1. film of tetragonal NbPd<sub>3</sub> (001) on orthorhombic Si<sub>2</sub>CN<sub>4</sub> (100): ML-r²SCAN+rVV10 (remark: this method failed a lab check) work of separation 2.34 J/m²
2. Li<sub>2</sub>SiSe<sub>3</sub> in Cmc2<sub>1</sub>: ML-r²SCAN+rVV10 mean lattice thermal conductivity with one isotope of each element at 300 K by the Boltzmann equation in r2SCAN 3.8 W/(m K)
3. CoRe<sub>4</sub>C<sub>14</sub>O<sub>14</sub>I<sub>3</sub> in C2/c, (001) slab: ML-r²SCAN+rVV10 ionization energy 6.07 eV
4. interface of SrSnO<sub>3</sub> with SrZrO<sub>3</sub> grown on LaGaO<sub>3</sub>(001): an ML model of a dielectric-dependent hybrid + spin-orbit coupling (remark: this method failed a lab check) electron barrier from the first layer into the second 1.49 eV
5. film of cubic InAs (110) on trigonal Pr<sub>2</sub>O<sub>2</sub>S (0001), fit 4: ML-r²SCAN+rVV10 (remark: this method failed a lab check) work of separation 0.51 J/m²
6. indium antimonate (InSbO<sub>4</sub>) in Pbcn: ML-DFT-r2SCAN mean lattice thermal conductivity with one isotope of each element at 300 K by the Boltzmann equation in r2SCAN 15.1 W/(m K)
7. TlAlCr<sub>2</sub>O<sub>8</sub> in C2/m: ML-DFT-r2SCAN electronic permittivity 3.70
8. film of orthorhombic CoB (210) on cubic C (111): ML-r²SCAN+rVV10 (remark: this method failed a lab check) work of separation 5.28 J/m²
9. rhombohedral YOF (0001)/cubic RuS<sub>2</sub> (100) heterointerface: ML-r²SCAN+rVV10 with HSE06 band edges valence offset (film less substrate) -1.76 eV
10. NaCa<sub>2</sub>NpO<sub>6</sub> in R3: ML-DFT-r2SCAN hole mass 8.0 m_e
11. BiCu/a-SiO<sub>2</sub> interface: ML-DFT-r2SCAN (remark: a learned potential made the glass) unrelaxed work of separation 0.04 J/m²
12. Zr2FeNi6 in C2/m, neutral Fe vacancy, Fe-rich: ML-DFT-r2SCAN formation energy 1.63 eV
13. ZrSb in P6<sub>3</sub>/mmc: ML-DFT-r2SCAN mean linear thermal expansion at 300 K 8.5 ppm/K
14. Li<sub>3</sub>GdS<sub>3</sub> in P-31m: ML-DFT-r2SCAN estimated band gap 2.96 eV
15. CaMn<sub>5</sub>S<sub>6</sub> in C2/m: ML-DFT-r2SCAN mean electron effective mass 1.47 m_e
16. trinickel phosphide (Ni<sub>3</sub>P) in P4<sub>2</sub>/n, paired P-on-Ni and Ni-on-P antisites, charge: 0: ML-DFT-r2SCAN energy to exchange two nearby atoms 2.98 eV
17. TiMnAs<sub>2</sub> in Pmn2<sub>1</sub>: ML-DFT-r2SCAN estimated band gap 0.00 eV
18. glassy Hf<sub>0.44</sub>Zr<sub>0.3</sub>Ba<sub>0.19</sub>Si<sub>0.07</sub>O<sub>1.81</sub>: ML-r²SCAN+rVV10 (remark: a learned potential made the glass) Young's modulus 101 GPa
19. BiSc<sub>6</sub>S<sub>3</sub> in P2<sub>1</sub>/m, neutral V<sub>S</sub> center, μ_S at the S-rich limit: ML-DFT-r2SCAN formation energy 4.48 eV
20. KNbO3/La0.5Y0.5Sc0.5In0.5O3 on BaTiO3(001): an ML model of a dielectric-dependent hybrid + spin-orbit coupling (remark: this method failed a lab check) hole barrier from the first layer into the second 0.19 eV
21. Li<sub>2</sub>Ba<sub>2</sub>SbAs in P-6m2: ML-r²SCAN+rVV10 (remark: without LO-TO splitting) highest zone-center phonon frequency 348 cm-1
22. NaTlO<sub>2</sub> in R-3m, neutral V<sub>O</sub> center, μ_O at the O-rich limit: ML-r²SCAN+rVV10 formation energy 2.44 eV
23. Na<sub>3</sub>SbSe<sub>3</sub> in R3: ML-r²SCAN+rVV10 bulk modulus 21.7 GPa
24. NaCr3S5 in C2/m, at 300 K: ML-DFT-r2SCAN isotopically pure lattice thermal conductivity 5.1 W/(m K)